Rough figures, taken from calculations and perturbed at random.

Checked the approximate r²SCAN with HSE06 band edges hole barrier for largely disordered Tl3Ru on amorphous Al2O3 with 7 O/nm² between them (remark: a learned potential made the glass; doubtful) and got 3.16 eV.
Approximate r2SCAN meta-GGA segregation energy (from the interior of Si) for an interfacial P_Ge or P_Si defect in the Si₀.₅Ge₀.₅/Si(001) heterostructure (2D concentration of 1.69×10¹⁴ atoms per cm²) (remark: the alloy is an ordered stand-in): 0.0 eV.
Approximate r2SCAN meta-GGA binding energy (positive if they attract) (Mg_B(-1) + v_B(-3) → Mg_B–v_B(-4)) for Mg on B's site next to a vacancy of B in h-BN (P63/mmc) (remark: Mg_B–v_B(-4) may not be converged; Mg_B–v_B can rearrange into a lower defect; v_B(-3) may not be converged; v_B can rearrange into a lower defect): about 0.43 eV.
Approximate r2SCAN meta-GGA | the Nb_Hf-S_O associate in m-HfO₂ (remark: a level of Nb_Hf–S_O may be missing) | transition level above valence band (0/-1) | about 3.41 eV
Using approximate HSE06 hybrid DFT, we find that the binding energy (positive if they attract) (between neutral defects) for F on O's site next to Zr on Hf's site in HfO2 (Pca21) is 0.5 eV.
The value we adopt for the approximate HSE06 hybrid DFT binding energy (positive if they attract) (between neutral defects) of Si on Y's site next to a vacancy of Y in cubic Y2O3 (Ia-3) (remark: the host may rearrange around Si_Y–v_Y(0)) is about 4.7 eV.
Question: For the Sn_Ga-Sn_Ga associate in alpha-GaN, what is the binding energy (positive if they attract) (between neutral defects) in approximate HSE06 hybrid DFT? Answer: -0.14 eV.
According to approximate r2SCAN meta-GGA, the partition energy (inside Ge less inside Si) for substitutional Pb on Ge or Si sites at the Ge/Si(110) interface (2D concentration of 1.59×10¹⁴ atoms per cm²) equals about 0.00 eV.
The entry for a sodium(110) contact on TiPtGe(110) (remark: this method failed a lab check: a barrier's change between two metals on one substrate) records the approximate r²SCAN+rVV10 with HSE06 band edges electron barrier as 1.08 eV.
The entry for single-layer tin monoxide/scandium(0001) records the approximate r²SCAN+rVV10 unrelaxed work of separation as 1.35 J/m².
For reference, the approximate r²SCAN (VASP, relaxed) shift of the electron barrier for the boron dopant replacing germanium at site 6 of plane 1, next to 1 Ti, 1 Ge and 2 Si atoms, in an amorphous Ti₀.₅₀(Si,Ge)0.50 contact to Si₀.₅Ge₀.₅ (wide sample 6) is -0.11 eV.
Estimated electron barrier for NbSn₂ on gallium phosphide (110) (remark: this method failed its lab check) (approximate r²SCAN with HSE06 band edges): 1.13 eV.
For the F_O-F_O associate in cubic Sc₂O₃ (No. 206), the metastable transition level above valence band (+2/+1) expected from approximate PBE0 is 4.63 eV.
In approximate r²SCAN with HSE06 band edges, the electron barrier associated with HfNi₂Ga on SiGe(001) (remark: this method failed its lab check) is about 0.39 eV.
The approximate r2SCAN meta-GGA data give the metastable transition level above valence band (+2/+1) for the Sn_Zn-Hᵢ associate in zincite (ZnO) as 0.57 eV.
Method: approximate r2SCAN meta-GGA; property: transition level above valence band (+2/0); structure: the N_C-P_Si associate in 4H-SiC; value: about 1.7 eV.
For the binding energy (positive if they attract) (between neutral defects) for B on Al's site next to interstitial N in wurtzite AlN (P63mc), the approximate HSE06 hybrid DFT value is 1.5 eV.
As for Cl in an interfacial interstitial site of the Si-on-Si₀.₇₅Ge₀.₂₅(001) heterostructure (2D concentration of 0.83×10¹⁴ atoms per cm²) (remark: the alloy is an ordered stand-in), the segregation energy (from the interior of Si) with approximate r2SCAN meta-GGA comes out at -0.1 eV.
